Estimated by a model fitted to DFT

crystal	functional	interfacial work of separation [J m-2]
Cmmm Nb5B6(010) on I4/mcm Ir3Si(001)	ML-estimated r2SCAN+rVV10	5.53